{"compound": "a-(Ge0.75Si0.25)O2", "method": "ML-r2SCAN with HSE06's shift", "remark": "a learned potential made the glass; this method failed a lab check", "estimated Tauc gap [eV]": 5.22}
{"compound": "HfIn2", "space_group": "Pnma", "method": "ML-r²SCAN", "plasma energy ħω_p [eV]": 3.35}
{"compound": "amorphous aluminum-indium-gallium alloy (83 at.% Al, 12 at.% In and 5 at.% Ga)", "method": "ML-r2SCAN with HSE06's shift", "remark": "a learned potential made the glass; this method failed a lab check", "estimated Tauc gap [eV]": 1.93}
{"compound": "Ac6Bi3RuO7", "space_group": "Pm-3m", "method": "ML-r2SCAN+rVV10", "estimated band gap [eV]": 0.00}
{"compound": "nickel hexafluorosilicate", "space_group": "R-3", "method": "ML-r2SCAN+U and HSE06", "electronic part of the relative permittivity (εel)": 2.11}
{"compound": "ordered Hg0.5Cd0.5Te", "space_group": "P-4m2", "system": "lithium incorporated on the cadmium sublattice (Li_{Cd})", "method": "ML-HSE", "remark": "further charges may be stable", "acceptor ionization energy (0/-1) [eV]": 0.02}
{"compound": "Ti5Al13Ge2 (101)", "space_group": "Immm", "method": "ML-r²SCAN", "work function φ [eV]": 4.28}
{"compound": "MoSe2(0001)/TaRuSb(100) heterojunction", "method": "ML-r2SCAN+rVV10 with HSE06 band edges", "VBO (MoSe2 relative to TaRuSb) [eV]": -0.28}